Machine-learning estimates

Q: What does ML-r2SCAN give for CaYMoP2Pd2W3 (P63/mmc)?
A: The ε_2 at 1.25 eV excluding the intraband (Drude) term is 23.

Task: estimate the ML-HSE06 result for YCuSnS3 (yttrium copper tin sulfide) (Pnma, no. 62).
Answer: predicted band gap with SOC 2.0 eV